Estimates for ideal, clean interfaces

Mg(0001) [P6₃/mmc]/IrO₂(110) [P4₂/mnm] / estimated r2SCAN+rVV10 / W_sep 3.6 J m⁻²
Bi₄Se₃(0001) [R3̄m]/SrSe(100) [Fm3̄m] / estimated r2SCAN+rVV10 (remark: this method failed a lab check: work of separation) / W_sep 0.3 J m⁻²